| crystal | symmetry | case | functional | remark | result |
|---|---|---|---|---|---|
| Sr2CaSb6Te6Se6 | No. 164 | - | ML-r²SCAN and r²SCAN+rVV10 | - | electronic part of the relative permittivity (εel) 16 |
| Mo2S3Se | P21/m | (11-2) surface | an ML model of the study of adsorption in HSE06+D4 (starting from r²SCAN+rVV10's structures) | - | HSE06+D4 adsorption energy of hydrogen -0.6 eV |
| ScSnO(BO3) | No. 62 | - | ML-r²SCAN | without LO-TO splitting | highest optical phonon frequency at Γ 1338 cm-1 |
| Fr2SeF6 | No. 164 | - | ML-r²SCAN | - | G 11 GPa |
| TaAs2 (20-1)/Bi2O2S (021) stack | - | - | ML-r²SCAN+rVV10 | this method failed a lab check | work of separation 0.7 J/m^2 |
| Al2MoO5 | No. 2 | neutral V_Mo center, Mo-rich regime | ML-r²SCAN | - | ΔEf 4.3 eV |
| AgNbO3 | No. 63 | - | ML-r²SCAN | - | predicted bandgap 1.4 eV |
| BaCd24Be7O32 | Cm | - | ML-HSE06 | - | predicted bandgap 1.7 eV |
| amorphous Ge6Si5Te5Se84 (at.%) | - | - | ML-r²SCAN+rVV10 | a learned potential made the glass | formation energy per atom 0.0 eV per atom |
| SrHfO3/K0.5Na0.5TaO3 on La0.5Bi0.5Al0.5Sc0.5O3(001) | - | - | an ML model of a dielectric-dependent hybrid+SOC | this method failed a lab check | valence band offset (SrHfO3 relative to K0.5Na0.5TaO3) -0.1 eV |
| ScVZn4IrPt | No. 123 | - | ML-r²SCAN | - | plasma frequency 3.2 eV |
| TlBaZn2VO4(AsO4)2 | P-3 | - | ML-HSE06 | - | predicted bandgap 3.5 eV |
| bilayer W2SbTe2 | - | - | ML-r²SCAN+rVV10 | this method failed a lab check | work of separation 0.37 J/m^2 |
| Ti4GeC3 | No. 125 | - | ML-r²SCAN, quasi-harmonic to first order | - | mean linear thermal expansion coefficient at room temperature from r2SCAN 7 ppm/K |
| amorphous (TeO2)0.925(In2O3)0.075 | - | - | ML-r²SCAN+rVV10 | a learned potential made the glass | formation energy per atom -1.2 eV per atom |
| AgScSe2 (0001)/BaSe3 (100) stack | - | - | ML-r²SCAN+rVV10 | this method failed a lab check | work of separation 0.7 J/m^2 |
| NiAl(110) on GeO2(101) (rutile structure) | - | - | ML-r²SCAN+rVV10 with HSE06 band edges | - | n-type barrier height 0.5 eV |
| GaAs1−xSbx (x = 0.625)–In0.25Al0.75As0.5625Sb0.4375 heterointerface on In0.25Ga0.75As(001) | - | - | ML-HSE06+SOC | this method failed a lab check | conduction band offset (In0.25Al0.75As0.5625Sb0.4375 relative to GaAs0.375Sb0.625) 0.1 eV |
| amorphous Co74Si26 oxide | - | - | ML-r²SCAN+rVV10 | a learned potential made the glass | modulus of elasticity 85 GPa |
| C2H6LaN8O4 | No. 2 | neutral V_O center, O-rich regime | ML-r²SCAN+rVV10 | - | ΔEf 2.7 eV |
| Zn3Cr4(VO4)6 | No. 2 | - | ML-HSE06 | - | electronic part of the relative permittivity (εel) 4.5 |
| TaW2Mo4B4 | No. 139 | - | ML-PBEsol | - | G 180 GPa |
| Sr2SiSe2S2 | No. 40 | (100)-oriented surface, from the bulk band edges | ML-HSE06 | - | ionization potential 5.3 eV |
| Sr2MnHfS5 | No. 36 | Hf_Sr center, growth conditions most conducive to defect formation | ML-r²SCAN with HSE06 band edges | further charges may be stable | formation energy (EF = Eg/2) 0.2 eV |
| largely disordered MgRe on amorphous Al2O3 | - | - | ML-r²SCAN | a learned potential made the glass; this method failed a lab check | metal gate effective work function 3.4 eV |
| ZrFe7CuAgSe11 | P-1 | - | ML-r²SCAN | - | electron band mass 4 m₀ |
| Sc3Ti2N4 | No. 164 | - | ML-r²SCAN | - | B0 181 GPa |
| AlNpBr8 | No. 6 | - | ML-HSE06 | - | predicted bandgap 1.9 eV |
| amorphous (In2O3)0.46(SnO2)0.292(ZrO2)0.248 | - | - | ML-r²SCAN+rVV10 | a learned potential made the glass | ρ 6.5 g cm⁻³ |
| Mg5RhPd6 | No. 71 | (100)-oriented surface | ML-r²SCAN | - | WF 4.3 eV |
| BaCaZr8(PO4)12 | P-1 | - | ML-r²SCAN | - | electron band mass 20 m₀ |
| GaAs0.4375P0.5Sb0.0625–InxGa1−xAs (x = 0.1875) heterointerface on GaAs(001) | - | - | ML-HSE06+SOC | this method failed a lab check | valence band offset (GaAs0.4375P0.5Sb0.0625 relative to In0.1875Ga0.8125As) -0.1 eV |